Machine-learning estimates, not calculations

ML-r2SCAN+rVV10 predicts that CsCl-type YAg(100)/orthorhombic Si₂CN₄(100) (remark: this method failed a lab check: work of separation) has a work of interfacial separation of 2.32 J/m².
ML-r2SCAN+rVV10 predicts that orthorhombic PtGeSe(010)/cubic BaZrO₃(100) has a work of interfacial separation of 0.67 J/m².
ML-r2SCAN+rVV10 predicts that monoclinic Pt₃Si(111̄)/orthorhombic Ag₂SO₄(111) (remark: this method failed a lab check: work of separation) has a work of interfacial separation of 1.38 J/m².
ML-r2SCAN+rVV10 gives P63/mmc Cd(0001) on P-1 CaGe2O5(10-1) (remark: this method failed a lab check: work of separation) a work of interfacial separation of 0.78 J/m².
ML-r2SCAN+rVV10 gives cubic Laves phase YRh₂(111)/Cu3Au-type NbIr₃(100) a work of interfacial separation of 4.56 J/m².
ML-r2SCAN+rVV10 gives Pmmn CuTe(001) on Pnma Ca3AsN(110) (remark: this method failed a lab check: work of separation) a work of interfacial separation of 0.66 J/m².
ML-r2SCAN+rVV10 predicts that trigonal PtSe₂(0001)/orthorhombic KCuO₂(110) (remark: this method failed a lab check: work of separation) has a work of interfacial separation of 0.27 J/m².
ML-r2SCAN+rVV10 predicts that Fm-3m Th(110) on Fm-3m Ir(111) has a work of interfacial separation of 4.71 J/m².
ML-r2SCAN+rVV10 predicts that Ga(010) on MoB(112) (remark: this method has passed no lab check, and failed one on pairs that react) has a work of separation (WoS) of 2.63 J/m².
ML-r2SCAN+rVV10 gives tetragonal Hf₅Te₄(110)/cubic HfPdSn(110) (remark: this method failed a lab check: work of separation) a work of interfacial separation of 1.62 J/m².
ML-r2SCAN+rVV10 gives P-3m1 TiSe2(0001) on R-3m NaYS2(0001) (remark: this method failed a lab check: work of separation) a work of interfacial separation of 0.33 J/m².
ML-r2SCAN+rVV10 gives C2/c Ta6S(100) on Pm-3n Nb3Pt(110) a work of interfacial separation of 4.98 J/m².
ML-r2SCAN+rVV10 predicts that orthorhombic InI(010)/hexagonal AlN(101̄0) has a work of interfacial separation of 0.95 J/m².
ML-r2SCAN+rVV10 gives orthorhombic CuSe₂(101)/rutile-type IrO₂(110) a work of interfacial separation of 1.63 J/m².
ML-r2SCAN+rVV10 gives Pm-3m ScAl3(110) on Fm-3m ThSe(100) a work of interfacial separation of 1.47 J/m².
ML-r2SCAN+rVV10 predicts that cubic SrS(100)/half-Heusler NbFeSb(110) has a work of interfacial separation of 0.83 J/m².
ML-r2SCAN+rVV10 predicts that Pt(001) on TiSi-terminated Ti₅Si₃(0001) (remark: this method has passed no lab check, and failed one on pairs that react) has a work of separation (WoS) of 5 J/m².
ML-r2SCAN+rVV10 gives tetragonal Cu₂CdSiTe₄(001)/cubic GaP(100) a work of interfacial separation of 0.75 J/m².
ML-r2SCAN+rVV10 predicts that tetragonal Ti₅Se₄(100)/cubic Ta₃Al₂C(110) has a work of interfacial separation of 1.54 J/m².
ML-r2SCAN+rVV10 predicts that P-3m1 Ge2Sb2Te5(0001) on P63/mmc WSe2(0001) has a work of interfacial separation of 0.27 J/m².
ML-r2SCAN+rVV10 predicts that trigonal BaMg₂As₂(0001)/cubic SrCl₂(111) has a work of interfacial separation of 0.28 J/m².
ML-r2SCAN+rVV10 gives hexagonal YSi₂(101̄0)/monoclinic TaSb₂(001) a work of interfacial separation of 2.5 J/m².
ML-r2SCAN+rVV10 gives Pm-3m MgPd(111) on Fm-3m Co2MnSi(110) a work of interfacial separation of 2.97 J/m².
ML-r2SCAN+rVV10 predicts that tetragonal Pd₄Se(110)/trigonal Si₃N₄(101̄0) (remark: this method failed a lab check: work of separation) has a work of interfacial separation of 2.77 J/m².
ML-r2SCAN+rVV10 gives hexagonal Ru(0001)/trigonal SiTe₂(0001) a work of interfacial separation of 2.74 J/m².
ML-r2SCAN+rVV10 gives L12-ordered CuAu₃(111)/monoclinic TaTe₂(201̄) a work of interfacial separation of 0.85 J/m².
ML-r2SCAN+rVV10 predicts that Cu(111) on CeO₂(111) (remark: this method failed a lab check: a work of adhesion's change between two substrates) has a work of separation (WoS) of 1.4 J/m².
ML-r2SCAN+rVV10 gives Im-3m Fe(100) on C2221 Y3TaO7(010) (remark: this method failed a lab check: work of separation) a work of interfacial separation of 0.75 J/m².
ML-r2SCAN+rVV10 gives hexagonal MnSb(101̄0)/cubic TiC(100) a work of interfacial separation of 1.53 J/m².
ML-r2SCAN+rVV10 predicts that orthorhombic FeAl₃Si₂(001)/tetragonal InGaAs₂(100) [zincblende (110)] (remark: this method failed a lab check: work of separation) has a work of interfacial separation of 1.73 J/m².
ML-r2SCAN+rVV10 predicts that orthorhombic CaAg(010)/tetragonal SnO₂(101) (remark: this method failed a lab check: work of separation) has a work of interfacial separation of 2.93 J/m².
ML-r2SCAN+rVV10 predicts that F-43m BeTe(100) on I-42d SiO2(001) has a work of interfacial separation of 1.82 J/m².